Surrogate-model predictions

According to surrogate HSE, the Cl–B complex (Cl$_\text{Si}$–B$_\text{C}$) in 4H-SiC has a binding energy (positive if they attract) (B_C(-1) + Cl_Si(+2) → B_C–Cl_Si(+1)) of 2.44 eV. According to estimated HSE, the Cu–F complex (Cu$_\text{i}$–F$_\text{O}$) in α-Al$_{2}$O$_{3}$ has a binding energy (positive if they attract) (F_O(-1) + Cu_i(-1) → F_O–Cu_i(-2)) of 1.68 eV. At the surrogate HSE level, the Li–Hf complex (Li$_\text{i}$–Hf$_\text{i}$) in monoclinic HfO$_{2}$ (remark: shallow levels aren't counted) shows a transition level below conduction band (+3/+2) of 1.38 eV. According to ML-predicted HSE, the Li–Co complex (Li$_\text{i}$–Co$_\text{i}$) in c-Si (remark: shallow levels aren't counted) has a transition level above valence band (+1/0) of 1 eV. At the ML-predicted HSE level, the Zr–I complex (Zr$_\text{Al}$–I$_\text{N}$) in wurtzite AlN [P6$_{3}$mc, no. 186] shows a binding energy (positive if they attract) (I_N(+1) + Zr_Al(+1) → I_N–Zr_Al(+2)) of 0.39 eV. According to ML-predicted HSE, the Si–Al complex (Si$_\text{Zr}$–Al$_\text{Hf}$) in HfZrO$_{4}$ [Pc, no. 7] (chemically ordered alloy) (remark: shallow levels aren't counted) has a transition level above valence band (+1/0) of 0.96 eV.